Machine-learning estimates, not calculations

[estimated r2SCAN+rVV10] Be(0001) on a Ti2N(101) substrate (remark: this method has passed no lab check, and failed one on pairs that react): work of separation (WoS) = 3.19 J/m²
[estimated r2SCAN+rVV10] P-43m Cu3TaTe4(110) on Cmc21 BaZnF4(010): work of interfacial separation = 0.39 J/m²
[estimated r2SCAN+rVV10] cubic YNiBi(110)/monoclinic ZrS3(001) junction: work of interfacial separation = 1.1 J/m²
[estimated r2SCAN+rVV10] W(110) on C(0001) (graphite structure) (remark: this method failed its lab check): work of separation (WoS) = 0.67 J/m²
[estimated r2SCAN+rVV10] cubic YH2(111)/cubic AlP(110) junction (remark: this method failed a lab check: work of separation): work of interfacial separation = 1.23 J/m²
[estimated r2SCAN+rVV10] L12 VRh3(100)/hexagonal TiB2(10-12) junction: work of interfacial separation = 5.15 J/m²
[estimated r2SCAN+rVV10] cubic LaPb3(110)/cubic OsSi(110) junction (remark: this method failed a lab check: work of separation): work of interfacial separation = 2.74 J/m²
[estimated r2SCAN+rVV10] hexagonal TaS2(0001)/hexagonal FeSn(10-10) junction: work of interfacial separation = 1.09 J/m²
[estimated r2SCAN+rVV10] W(110) on an Al2SiO5(101) substrate (remark: this method failed a lab check: a work of adhesion's change between two substrates): work of separation (WoS) = 1.42 J/m²
[estimated r2SCAN+rVV10] orthorhombic Nb2C(011)/tetragonal LaOF(001) junction (remark: this method failed a lab check: work of separation): work of interfacial separation = 1.05 J/m²
[estimated r2SCAN+rVV10] R-3c NdAlO3(10-14) on F-43m ZnTe(110): work of interfacial separation = 0.65 J/m²
[estimated r2SCAN+rVV10] P-62m SrAs(10-10) on R-3m CaGa2As2(10-14): work of interfacial separation = 0.96 J/m²